Rough figures, taken from calculations and perturbed at random

Crystal, System, Functional, Charge-state transition level (+/-) referenced to the VBM [eV]
sinoite (disilicon dinitride oxide), O(N) center, approximate hybrid DFT (HSE06), 4.59